crystal	space group	theory	predicted energy band gap [eV]
UHf4N6	Cmcm	ML-HSE06	0.00
Ga3BAs4	I-42m	ML-DD-RSH-CAM with spin-orbit coupling	1.51
KCu3Hf2O6	C2/m	ML-HSE06	3.74
Ga3CoSb3Rh	Im-3m	ML-HSE06	0.00
Ce2S4O11	C2/c	ML-HSE06	4.24
BaAgAu2Ti2O6	Cmcm	ML-HSE06	0.00
Sc2PdB3C3Bi	R3	ML-HSE06	0.00
LiCa2Ti2Bi3O13	C2/m	ML-HSE06	1.17